Estimates, from a fitted model

# ML-estimated point of fusion [kelvin]; ML-estimated Debye θ [K]; ML-estimated Young's modulus [GPa]; ML-estimated enthalpy of formation [eV per atom]
La₃CH₅ = 1402, 320, 84, -0.69
ZrCo2B = 1801, 497, 262, -0.55
Zr3Si2Fe6Ir6 = 1914, 332, 256, -0.64
ReI₂ = 929, 120, 30.0, -0.09
Pt₃Ag₇CsBr₁₄ = 652, 114, 18.5, -0.56
SmRu [Pm3̄m] = 1603, 220, 94, -0.28